Estimates, from a fitted model

For each compound: ML-estimated thermal conductivity [W/(m K)]; ML-estimated enthalpy of formation from the elements [eV per atom]
Rb<sub>2</sub>Al<sub>2</sub>Bi<sub>2</sub>O<sub>7</sub> (P-3m1): 1.4, -2.25
CuPO<sub>2</sub>: 2.2, -1.47
Cu<sub>3</sub>Ag<sub>2</sub>Sn<sub>3</sub>Se<sub>11</sub>: 0.74, -0.32
Rb4Hf2VAs7: 1.0, -0.69
Ba<sub>5</sub>Bi<sub>3</sub>: 0.9, -1.05
MgTc<sub>2</sub>Cl<sub>10</sub>: 1.3, -1.20
Na3Sr2I7: 0.66, -1.72
Gd<sub>2.97</sub>Pb<sub>0.03</sub>Fe<sub>5</sub>O<sub>12</sub>: 4.4, -2.54